Machine-learning estimates, not calculations

{"formula": "bixbyite Sc2O3", "case": "N substituting for O and a single Ni interstitial side by side", "xc": "estimated HSE06", "remark": "shallow levels aren't counted", "ε(+4/+3) − E_V [eV]": 0.97}